Machine-learning estimates, not calculations

When hexagonal Hf (10-11)/hexagonal K3P (10-10) is calculated with ML-r2SCAN+rVV10 (remark: this method failed a lab check: work of separation), the work of separation is 1.14 J/m2.

When hexagonal WC (10-11)/hexagonal WB2 (0001) is calculated with ML-r2SCAN+rVV10, the work of separation is 5.69 J/m2.

When orthorhombic Y3Ge5 (001)/fluorite-type NiSi2 (110) is calculated with ML-r2SCAN+rVV10, the work of separation is 1.65 J/m2.

When tetragonal NbP (001)/cubic YSe (100) is calculated with ML-r2SCAN+rVV10, the work of separation is 2.19 J/m2.

We ran ML-r2SCAN+rVV10 on rhombohedral ScCl3 (0001)/cubic CaTe (100) and found that its work of separation is 0.19 J/m2.

When P63/mmc Lu(0001) on R-3m Sr2NI(0001) is calculated with ML-r2SCAN+rVV10 (remark: this method failed a lab check: work of separation), the work of separation is 0.6 J/m2.

When cubic YH2 (111)/cubic LaPt2 (111) is calculated with ML-r2SCAN+rVV10, the work of separation is 1.88 J/m2.

When MoSi2-type TaNi2 (112)/cubic KMgF3 (100) is calculated with ML-r2SCAN+rVV10 (remark: this method failed a lab check: work of separation), the work of separation is 0.95 J/m2.

We ran ML-r2SCAN+rVV10 on orthorhombic IrGe (101)/fcc Ni (100) and found that its work of separation is 3.91 J/m2.

When I-42d CuBS2(110) on R-3c ZnCO3(10-14) is calculated with ML-r2SCAN+rVV10, the work of separation is 0.64 J/m2.

When Ia-3 La2O3(110) on Pnma SrSnO3(001) is calculated with ML-r2SCAN+rVV10, the work of separation is 1.78 J/m2.

We ran ML-r2SCAN+rVV10 on Fm-3m YH2(110) on Pnma MoGe2(101) and found that its work of separation is 2.22 J/m2.

We ran ML-r2SCAN+rVV10 on cubic TbHg (111)/cubic Mg2Ge (110) (remark: this method failed a lab check: work of separation) and found that its work of separation is 1.75 J/m2.

When L12 NbIr3 (111)/anti-ThCr2Si2-type Gd2BiO2 (001) is calculated with ML-r2SCAN+rVV10, the work of separation is 3.41 J/m2.

When α-Ga (100)/CsCl-type HoHg (111) is calculated with ML-r2SCAN+rVV10, the work of separation is 2.2 J/m2.

We ran ML-r2SCAN+rVV10 on hexagonal CuS (0001)/cubic Yb (110) and found that its work of separation is 2.65 J/m2.

We ran ML-r2SCAN+rVV10 on Pt(001) on TaN(10−10) (tungsten carbide structure) (remark: this method has passed no lab check, and failed one on pairs that react) and found that its work of separation is 2.51 J/m2.

We ran ML-r2SCAN+rVV10 on hcp Os (0001)/orthorhombic Sr2Si (010) (remark: this method failed a lab check: work of separation) and found that its work of separation is 2.83 J/m2.

When Fm-3m Ir(110) on Pnma SrIn2O4(001) is calculated with ML-r2SCAN+rVV10 (remark: this method failed a lab check: work of separation), the work of separation is 2.13 J/m2.

We ran ML-r2SCAN+rVV10 on cubic Co2MnSi (110)/cubic YPt3 (110) and found that its work of separation is 4.32 J/m2.

We ran ML-r2SCAN+rVV10 on tetragonal Cs2HgO2 (101)/monoclinic Nb2O5 (001) and found that its work of separation is 0.28 J/m2.

We ran ML-r2SCAN+rVV10 on I4/mmm Ca4Sb2O(001) on P42/mnm ZnSb2O6(100) and found that its work of separation is 1.26 J/m2.

When α-Pa (110)/tetragonal Mo5Si3 (101) is calculated with ML-r2SCAN+rVV10, the work of separation is 4.33 J/m2.

When tetragonal Sr2ZnN2 (001)/cubic SrCl2 (110) is calculated with ML-r2SCAN+rVV10, the work of separation is 0.5 J/m2.

We ran ML-r2SCAN+rVV10 on hexagonal Tb (10-10)/monoclinic SrAl4O7 (100) (remark: this method failed a lab check: work of separation) and found that its work of separation is 1.63 J/m2.

We ran ML-r2SCAN+rVV10 on kagome CoSn (0001)/β-Zr2N2S (0001) (remark: this method failed a lab check: work of separation) and found that its work of separation is 2.4 J/m2.

We ran ML-r2SCAN+rVV10 on D03 Fe3Al (100)/cubic Mg2Sn (111) (remark: this method failed a lab check: work of separation) and found that its work of separation is 1.79 J/m2.

When Cmcm CaTi2O4(001) on P43212 ZnP2(001) is calculated with ML-r2SCAN+rVV10 (remark: this method failed a lab check: work of separation), the work of separation is 0.92 J/m2.

We ran ML-r2SCAN+rVV10 on Fd-3m ScNi2(100) on C2/c ZnSiO3(110) (remark: this method failed a lab check: work of separation) and found that its work of separation is 2.48 J/m2.

We ran ML-r2SCAN+rVV10 on the interface between Cd (0001) and Pd-ended delafossite-type PdCoO2 (0001) (remark: this method has passed no lab check, and failed one on pairs that react) and found that its work of separation is 3.11 J/m2.

When I41/amd Mg2NF(001) on Pm-3m CsBr(110) is calculated with ML-r2SCAN+rVV10, the work of separation is 0.41 J/m2.

When P-62m TaN(10-11) on P-3m1 SiTe2(01-11) is calculated with ML-r2SCAN+rVV10, the work of separation is 1.59 J/m2.